Estimates for ideal, clean interfaces

{"compound": "monoclinic TaTe₂(201̄)/cubic SrTl(111) interface", "method": "estimated r2SCAN+rVV10", "W_sep [J/m2]": 1.15}
{"compound": "RuSi(110) with a Sr(111) overlayer", "method": "estimated r2SCAN+rVV10", "remark": "this method has passed no lab check, and failed one on pairs that react", "W_sep [J/m2]": 1.92}
{"compound": "cubic Ba₃SnO(110)/hexagonal Ti₅Si₃(101̄1) interface", "method": "estimated r2SCAN+rVV10", "W_sep [J/m2]": 1.43}
{"compound": "cubic Au(100)/hexagonal TiB₂(101̄2) interface", "method": "estimated r2SCAN+rVV10", "W_sep [J/m2]": 3.28}
{"compound": "orthorhombic YSi(010)/cubic Al(100) interface", "method": "estimated r2SCAN+rVV10", "W_sep [J/m2]": 1.82}
{"compound": "cubic InTe(111)/trigonal Ho₂O₂Se(011̄1) interface", "method": "estimated r2SCAN+rVV10", "remark": "this method failed a lab check: work of separation", "W_sep [J/m2]": 0.59}
{"compound": "hexagonal GaN(101̄0)/rhombohedral CsICl₂(101̄1) interface", "method": "estimated r2SCAN+rVV10", "W_sep [J/m2]": 1.06}
{"compound": "Fm-3m LaH2(111) on Pnma BaCO3(100)", "method": "estimated r2SCAN+rVV10", "remark": "this method failed a lab check: work of separation", "W_sep [J/m2]": 0.73}
{"compound": "hexagonal Sc₅Ge₃(101̄0)/tetragonal CuAl₂(101) interface", "method": "estimated r2SCAN+rVV10", "W_sep [J/m2]": 2.78}
{"compound": "hexagonal HfB₂(101̄1)/orthorhombic NdGaO₃(001) interface", "method": "estimated r2SCAN+rVV10", "remark": "this method failed a lab check: work of separation", "W_sep [J/m2]": 2.39}
{"compound": "Fm-3m Au(110) on C2/c Ta6S(001)", "method": "estimated r2SCAN+rVV10", "W_sep [J/m2]": 4.5}
{"compound": "orthorhombic HfSi₂(021)/monoclinic ZrSe₃(001) interface", "method": "estimated r2SCAN+rVV10", "remark": "this method failed a lab check: work of separation", "W_sep [J/m2]": 0.75}
{"compound": "I41md NbP(103) on Im-3m Mo(110)", "method": "estimated r2SCAN+rVV10", "W_sep [J/m2]": 4.27}
{"compound": "hexagonal Zr₅Si₃(101̄0)/orthorhombic LaInO₃(100) interface", "method": "estimated r2SCAN+rVV10", "remark": "this method failed a lab check: work of separation", "W_sep [J/m2]": 3.3}
{"compound": "K-terminated KMgF₃(001) with a Mg(0001) overlayer", "method": "estimated r2SCAN+rVV10", "remark": "this method failed a lab check: a work of adhesion's change between two substrates", "W_sep [J/m2]": 0.24}
{"compound": "monoclinic CoGe(001)/cubic TiIr₃(100) interface", "method": "estimated r2SCAN+rVV10", "W_sep [J/m2]": 4.87}